The following values are all machine-learning estimates of the named functional's results, rather than calculations or measurements. Some random noise has been added.

Density functional theory with estimated DFT-r2SCAN puts the relaxed work of separation for Al(001) on C40-structured TaSi₂(112̄1) with 4.3e14 boron atoms per square centimetre where the two meet (remark: not checked against measurements) at 2.09 J/m^2.
Here the relaxed adhesion energy (work per area to split the interface, minimized over which surface keeps the impurity) for the Rh(111)-on-K2NiF4-structured Sr₂TiO₄(001) interface carrying hydrogen at a dose of 6.0e14 cm^-2 (remark: not checked against measurements) is given by estimated DFT-r2SCAN as 0.6 J/m^2.
The estimated r²SCAN+rVV10 number for the work of adhesion (energy per area to part the interface into relaxed surfaces, leaving the impurity where the energy is lower) of a layer of Ba(110) on a substrate of β-NaFeO2-structured MgSiN₂(100) with boron impurities at 7.3e14 cm⁻² sandwiched between them (remark: this method failed its lab check) is about 1.6 J/m^2.
Q: What is the estimated DFT-r2SCAN relaxed work of adhesion for the TiN(001)/fluorite-structured SrF₂(110) stack with an amount of nitrogen equivalent to 0.19 ML between the layers (remark: not checked against measurements)? A: 0.20 J/m^2.
This section concerns TiN(001) on CuAl2-structured Ni₂B(101) with hydrogen at a coverage of 0.17 ML trapped beneath the film (remark: not checked against measurements), whose relaxed separation energy per unit area in estimated DFT-r2SCAN is about 1.4 J/m^2.
The value we adopt for the estimated DFT-r2SCAN relaxed work of adhesion of the Cr(110)/SiO₂(111) (α-cristobalite type) interface with aluminum at an areal density of 10.5 nm^-2 (remark: not checked against measurements) is 1.3 J/m^2.
The work of separation that estimated r²SCAN+rVV10 assigns to an overlayer of Pd(001) on rutile-structured RuO₂(101) with 7.5e14 atoms/cm² of carbon at the buried interface (remark: this method has passed no lab check, and failed one on pairs that react) is 1.7 J/m^2.
In estimated r²SCAN+rVV10, the interfacial work of separation associated with the interface between Bi(0001) and ruthenium diboride-structured RuB₂(110) containing fluorine at an areal density of 7.6 nm^-2 (remark: this method has passed no lab check, and failed one on pairs that react) is about 0.4 J/m^2.
System: a layer of Ni(111) on a substrate of delafossite-structured PtCoO₂(011̄2) with 7.2 atoms of boron per square nanometre sandwiched between them (remark: this method has passed no lab check, and failed one on pairs that react); functional: estimated r²SCAN+rVV10; film-substrate work of separation (including relaxation, with the impurity remaining on the surface where it is more stable): 2.6 J/m^2.
Next is an overlayer of Nb(110) on rock salt-structured LiF(110) with a sheet density of 7.5e14 oxygen atoms per cm² at the buried interface (remark: not checked against measurements), where estimated DFT-r2SCAN puts the work of separation after relaxation at about 0.4 J/m^2.
Estimated DFT-r2SCAN predicts the work of separation after relaxation for the Nb(110)/orthorhombic perovskite-structured LaScO₃(010) interface after the addition of chlorine at 9.2 atoms per nm² (remark: not checked against measurements) to be 0.5 J/m^2.
In the case of a layer of Bi(0001) on a substrate of ZrO₂(101) (tetragonal zirconia type) with 9.5 atoms of chlorine per square nanometre sandwiched between them (remark: not checked against measurements), the work of separation after relaxation from estimated DFT-r2SCAN is 0.2 J/m^2.
Next is a layer of Fe(110) on a substrate of delafossite-structured PdCoO₂(011̄2) with a sheet density of 3.5e14 chlorine atoms per cm² sandwiched between them (remark: this method has passed no lab check, and failed one on pairs that react), where estimated r²SCAN+rVV10 puts the relaxed interfacial work of separation at 0.9 J/m^2.
Estimated r²SCAN+rVV10 relaxed work of separation (impurity left on the energetically preferred surface) for the Re(0001)-on-HfO₂(101) (tetragonal zirconia type) interface carrying boron at 0.43 monolayer coverage (remark: this method failed a lab check: a work of adhesion's change between two substrates): 1.5 J/m^2.
For the Au(111)/Re-terminated rhenium diboride-structured ReB₂(0001) interface with boron at an areal density of 13.8 nm^-2 (remark: not checked against measurements), the work of separation after relaxation expected from estimated DFT-r2SCAN is about 2.7 J/m^2.
As for the Sn(100)/V-terminated 211 MAX-structured V₂AlC(0001) junction incorporating an amount of chromium equivalent to 1/2 ML (remark: this method has passed no lab check, and failed one on pairs that react), the interfacial work of separation with estimated r²SCAN+rVV10 comes out at 3.60 J/m^2.
